Approximate values: calculated results with some random noise added.

For the work of separation per unit area for a cubic La2O3(110)/cubic Cu3TaS4(110) junction, the approximate r²SCAN+rVV10 value is 1.2 J/m².
In approximate DFT (r2SCAN), the E_rel (lowest found at r = 4.07 Å, q = -2, zero at the nearest pair) associated with the Al-N pair (Al_Hf–N_O) in ferroelectric orthorhombic hafnium dioxide is -0.12 eV.
The approximate DFT (r2SCAN) dopant energy at the interface relative to that in bulk GaN for Sc in place of Al or Ga at the interface of Al0.25Ga0.75N on GaN(0001) (0.95×10¹⁴ per cm²) is 0.0 eV.
This section concerns the F-La pair (F_O–La_Al) in α-aluminium oxide (#167), whose E_rel (lowest found at r = 3.86 Å, q = +1, zero at the nearest pair) in approximate DFT (r2SCAN) is about 0.37 eV.
In this work, the pair binding energy for Ge_La[1+] + Hf_La[1+] → (Ge_La-Hf_La)[2+] (> 0 is attractive) for the Ge-Hf pair (Ge_La–Hf_La) in hexagonal lanthanum(III) oxide (#164) at the approximate PBE0 level is 0.3 eV.
With the approximate r²SCAN+rVV10 with HSE06 band edges functional, the p-type barrier height for monolayer phosphorene in contact with PdTe2 (remark: this method failed a lab check: a barrier's change between two contacts, against spectra) works out to about 0.16 eV.
